Estimated by a model fitted to DFT

* low quartz (silica), V_Si-Fe_i pair: surrogate HSE06 hybrid DFT E_bind (E_F = E_v + E_g/2, positive if bound) 5.15 eV
* monoclinic ZrO2 in P21/c, Hf on Zr's site next to interstitial Mn: ML-estimated HSE06 hybrid DFT E_bind (neutral pair from neutral constituents, positive if bound) 0.04 eV
* beta-gallium(III) oxide in C2/m, C_O-Ta_Ga pair: estimated HSE06 hybrid DFT E_bind (C_O⁴⁺ + Ta_Ga²⁺ ⇌ (C_O–Ta_Ga)⁶⁺, positive if bound) -2.43 eV
* monoclinic HfO2 in P21/c, interstitial Li next to interstitial N: surrogate HSE06 hybrid DFT E_bind (Li_i⁺ + N_i⁻ ⇌ (Li_i–N_i)⁰, positive if bound) 0.64 eV
* Si (silicon), Pd_Si-F_i pair: surrogate HSE06 hybrid DFT E_bind (Pd_Si⁰ + F_i⁻ ⇌ (Pd_Si–F_i)⁻, positive if bound) 0.94 eV
* GaN (gallium nitride), Cd_Ga-Y_Ga pair: ML-predicted HSE06 hybrid DFT E_bind (Cd_Ga⁺ + Y_Ga⁰ ⇌ (Cd_Ga–Y_Ga)⁺, positive if bound) 0.05 eV
* c-indium(III) oxide, Ag_In-N_O pair: ML-predicted HSE06 hybrid DFT E_bind (Ag_In⁰ + N_O⁴⁺ ⇌ (Ag_In–N_O)⁴⁺, positive if bound) 2.8 eV
* ordered Hf0.5Zr0.5O2 in Pc, P_O-Be_i pair, ordered alloy: ML-HSE06 hybrid DFT E_bind (E_F = E_v + E_g/2, positive if bound) 0.99 eV
* AlN (aluminum nitride), B_Al-Na_Al pair: estimated HSE06 hybrid DFT E_bind (B_Al⁰ + Na_Al⁻ ⇌ (B_Al–Na_Al)⁻, positive if bound) 0.82 eV
* alpha-aluminum oxide, V_Al-C_i pair: ML-HSE06 hybrid DFT E_bind (V_Al³⁻ + C_i⁺ ⇌ (V_Al–C_i)²⁻, positive if bound) 2.93 eV
* 4H-SiC in P63mc, P on Si's site next to vanadium (V, which isn't a vacancy) on C's site: ML-estimated HSE06 hybrid DFT E_bind (P_Si⁺ + vanadium_C⁻ ⇌ (P_Si–vanadium_C)⁰, positive if bound) 1.48 eV
* α-quartz germania in P3_121, La_Ge-Cr_i pair: surrogate HSE06 hybrid DFT E_bind (La_Ge⁻ + Cr_i⁰ ⇌ (La_Ge–Cr_i)⁻, positive if bound) 0.71 eV